Surrogate-model predictions for real and hypothetical materials (not simulated directly):

[ML-DFT (r2SCAN)] Al2O3/crystalline AuNb interface, with 7 interfacial O atoms per nm² (remark: a learned potential made the glass): unrelaxed work of separation = 2.6 J/m²
[ML-DFT (r2SCAN)] HfSiO4/V3Lu interface (remark: a learned potential made the glass): unrelaxed work of separation = 2.6 J/m²
[ML-DFT (r2SCAN)] NbZr on amorphous ZrO2 (remark: a learned potential made the glass): unrelaxed work of separation = 3.9 J/m²
[ML-DFT (r2SCAN)] ZrO2/Lu3Fe interface (remark: a learned potential made the glass): unrelaxed work of separation = 4.4 J/m²
[ML-DFT (r2SCAN)] Al2O3/crystalline CuIr interface (remark: a learned potential made the glass): unrelaxed work of separation = 1.2 J/m²
[ML-DFT (r2SCAN)] HfSiO4/crystalline MoN interface, with 4.5 interfacial O atoms per nm² (remark: a learned potential made the glass): unrelaxed work of separation = 2.2 J/m²
[ML-DFT (r2SCAN)] crystalline Hf3MoN4 on amorphous HfO2 (remark: a learned potential made the glass): unrelaxed work of separation = 2.4 J/m²
[ML-DFT (r2SCAN)] Al2O3/IrTl interface (remark: a learned potential made the glass): unrelaxed work of separation = 0.3 J/m²